Within ML-r²SCAN shifted to the HSE06 gap, Sr2LuCu3O6 in P4/mmm is found to have a n⊥c (λ = 589 nm) of 2.4.
Within ML-DFT-r2SCAN, ScPd₃ in Pm3̄m, #221 is found to have an interband ε2 at 1 eV of 9.
Ca₂PtCo₃ in Fmmm, #69 was studied in ML-DFT-r2SCAN, where its lowest plasmon energy ħω_pl equals 10 eV.
Within ML-r²SCAN+rVV10, Ba₂TaSe in Cmcm, #63 is found to have a negative ratio of transverse to axial strain of 0.27.
Rb4YAc3S8 in R-3m was studied in ML-r²SCAN+rVV10 shifted to the HSE06 gap, where its n⊥c (λ = 589 nm) equals 2.2.
Within ML-DFT-r2SCAN, Sc₂CuSi₂ in C2/m, #12 is found to have a T_ord (mean field) of 100 K.
Within ML-r²SCAN+rVV10 shifted to the HSE06 gap, Ba₃SnS₅ in I4/mcm, #140 is found to have a long-wavelength refractive index of 2.3.
Within ML-DFT-r2SCAN, Cr2IrAu2B2 in I4132 is found to have a longitudinal wave speed cL of 4.5 km/s.